Surrogate-model predictions

the HfO2 (011) (Pbca)/columbite-type MgNb2O6 (100) interface was studied in ML-r2SCAN+rVV10, where its ideal work of separation equals 2.22 J m-2.

Within ML-r2SCAN+rVV10, the cubic ZrRh3 (100)/TiAl3-type NbGa3 (001) interface is found to have an ideal work of separation of 5.3 J m-2.

CuZn (110) deposited on NiSi (210) was studied in ML-r2SCAN+rVV10 (remark: this method has passed no lab check, and failed one on pairs that react), where its ideal work of separation equals 2.78 J m-2.

the tetragonal InGaAs2 (100) [zincblende (110)]/orthorhombic FeP2 (101) interface was studied in ML-r2SCAN+rVV10, where its ideal work of separation equals 1.31 J m-2.

the orthorhombic Ba2In2O5 (100)/rhombohedral NaRhO2 (10-14) interface was studied in ML-r2SCAN+rVV10, where its ideal work of separation equals 1.66 J m-2.

Within ML-r2SCAN+rVV10, the hexagonal ZrB2 (0001)/cubic GaN (111)A interface (remark: this method failed a lab check: work of separation) is found to have an ideal work of separation of 5.38 J m-2.

the cubic Nb3Al2C (100)/cubic La (100) interface was studied in ML-r2SCAN+rVV10, where its ideal work of separation equals 2.87 J m-2.

the tetragonal CoSn2 (100)/1T-PtTe2 (0001) interface was studied in ML-r2SCAN+rVV10, where its ideal work of separation equals 0.67 J m-2.

Fm-3m InTe(111) on Cmcm NiB(110) was studied in ML-r2SCAN+rVV10, where its ideal work of separation equals 1.68 J m-2.

the tetragonal SnF4 (001)/trigonal CaMg2Bi2 (0001) interface was studied in ML-r2SCAN+rVV10, where its ideal work of separation equals 0.96 J m-2.

the tetragonal BaCu2O2 (100)/rhombohedral MnTiO3 (01-12) interface was studied in ML-r2SCAN+rVV10, where its ideal work of separation equals 1.5 J m-2.

Within ML-r2SCAN+rVV10, the tetragonal NbP (001)/α-Ti2Se (010) interface is found to have an ideal work of separation of 3.77 J m-2.

the hexagonal NiSb (10-11)/cubic CdSe (100) interface was studied in ML-r2SCAN+rVV10 (remark: this method failed a lab check: work of separation), where its ideal work of separation equals 1.19 J m-2.

F-43m AlAs(100) on I4/mcm AgAuF4(100) was studied in ML-r2SCAN+rVV10, where its ideal work of separation equals 3.38 J m-2.

the monoclinic NbTe2 (20-1)/hexagonal Zr (0001) interface was studied in ML-r2SCAN+rVV10, where its ideal work of separation equals 2.12 J m-2.

the rutile-type IrO2 (101)/body-centered cubic Ta (100) interface was studied in ML-r2SCAN+rVV10, where its ideal work of separation equals 5.38 J m-2.